AlN(10-10) contacted by ZrGa2
functional: ML-r²SCAN with HSE06 band edges
remark: this method failed a lab check
Schottky barrier to the conduction band: 2.4 eV